K3Ta2MoO9 (space group C2/m) was studied in ML-r2SCAN+U, where its valence band DOS mass equals 5.2 m_0.